{"formula": "InTaHg2", "sg": "Fm-3m", "case": "(111) surface", "xc": "ML-r2SCAN+rVV10", "surface energy [J/m2]": 0.7}
{"formula": "Cs2Rb3Cr2H11", "sg": "Fm-3m, No. 225", "xc": "ML-r²SCAN", "mean electron mass [m_e]": 1.2}